BaCu3P3 (space group Pm-3n) was studied in ML-r2SCAN, where its incompressibility equals 85 GPa. Pt3Bi2(010) surface (space group Ibam) was studied in ML-r2SCAN, where its γ_surf equals 0.56 J m⁻². Within ML-r2SCAN, Tl2HfTe3 (space group P21/m) is found to have an optical dielectric constant calculated with r2SCAN of 12.5. Tb3YP4 (space group Pm-3m) was studied in ML-r2SCAN (remark: 4f levels left out), where its predicted E_gap equals 0.00 eV. Sn on Sb's site in Li6Gd2SbAs3 (space group I4/mmm) (in the growth that favours it most) was studied in ML-r2SCAN with HSE06 band edges (remark: further charges may be stable), where its formation energy ΔEf with the Fermi level at the center of the bandgap equals 0.41 eV. Within an ML model of the study of a defect (r2SCAN, against HSE06's band edges), interstitial Zn in ZnO (space group Fm-3m) (remark: further charges may be stable) is found to have a defect formation energy (DFE) with EF at the center of the band gap, under defect-favoring growth conditions of 2.25 eV. Within ML-r2SCAN, a single Eu ↔ Ge site swap in EuGe2O5 (space group I41/acd) (charge: 0) is found to have a defect formation energy E_form of a closely spaced antisite pair of 3.39 eV. Ba3O4Sn4 (space group Cm) was studied in ML-r2SCAN+rVV10, where its predicted E_gap equals 0.00 eV. Within ML-r2SCAN, KScO2(010) surface (space group C2/c) is found to have a γ_surf of 0.56 J m⁻². the TiC(100)–monolayer GaTe interface was studied in ML-r2SCAN+rVV10 with HSE06 band edges (remark: this method failed a lab check), where its n-type barrier height equals 0.91 eV. V2Ga4Fe4CoPd8(110) surface (space group P4/mmm) was studied in ML-r2SCAN, where its work function equals 4.54 eV. Within ML-PBE0, HfSiSe4 (space group P6422) is found to have a high-frequency dielectric constant of 6.64.